Surrogate-model predictions

- ZnF2 (110) covered by Nb3S4 (10-10): ML-estimated r2SCAN+rVV10 (remark: this method failed a lab check: work of separation) work of separation 1.18 J/m²
- LaN (100) covered by HfSi (210): ML-estimated r2SCAN+rVV10 (remark: this method failed a lab check: work of separation) work of separation 2.28 J/m²